Surrogate-model predictions

Calculations on NbGa₃ (001) [I4/mmm]/LiRhO₂ (101̄4) [R3̄m] with ML-predicted r2SCAN+rVV10 (remark: this method failed a lab check: work of separation) yield an ideal work of separation (W_sep) of 2.22 J m⁻². With ML-predicted r2SCAN+rVV10, we obtain for Nd₂O₂S (0001) [P3̄m1]/4H SiC (101̄0) an ideal work of separation (W_sep) of 1.94 J m⁻². Calculations on TbTe (100) [Fm3̄m]/Zr₅Te₆ (101̄1) [P3̄m1] with ML-predicted r2SCAN+rVV10 yield an ideal work of separation (W_sep) of 0.56 J m⁻². With ML-predicted r2SCAN+rVV10, we obtain for P-3m1 Ho2O2Se(0001) on C2/c Bi2Ti4O11(20-1) an ideal work of separation (W_sep) of 0.83 J m⁻². With ML-predicted r2SCAN+rVV10, we obtain for NdZn (110) [Pm3̄m]/GeO₂ (101̄1) [P3₁21] (remark: this method failed a lab check: work of separation) an ideal work of separation (W_sep) of 2.66 J m⁻². Calculations on K (111) [Im3̄m]/Nb₂GaC (0001) [P6₃/mmc] with ML-predicted r2SCAN+rVV10 yield an ideal work of separation (W_sep) of 0.95 J m⁻². With ML-predicted r2SCAN+rVV10, we obtain for WC (101̄0) [P6̄m2]/KZnF₃ (110) [Pm3̄m] (remark: this method failed a lab check: work of separation) an ideal work of separation (W_sep) of 0.74 J m⁻². With ML-predicted r2SCAN+rVV10, we obtain for ScPt₃ (100) [Pm3̄m]/CuInSe₂ (110) [I4̄2d] (remark: this method failed a lab check: work of separation) an ideal work of separation (W_sep) of 1.92 J m⁻². Calculations on HfSi (210) [Pnma]/SrO (100) [Fm3̄m] with ML-predicted r2SCAN+rVV10 (remark: this method failed a lab check: work of separation) yield an ideal work of separation (W_sep) of 1.14 J m⁻². With ML-predicted r2SCAN+rVV10, we obtain for P4mm BaTiO3(210) on P63/mmc SrAgP(10-10) an ideal work of separation (W_sep) of 1.01 J m⁻². With ML-predicted r2SCAN+rVV10, we obtain for K₃Bi (0001) [P6₃/mmc]/SrSe (100) [Fm3̄m] an ideal work of separation (W_sep) of 0.27 J m⁻². With ML-predicted r2SCAN+rVV10, we obtain for NbPd₃ (001) [I4/mmm]/LiF (100) [Fm3̄m] (remark: this method failed a lab check: work of separation) an ideal work of separation (W_sep) of 0.86 J m⁻².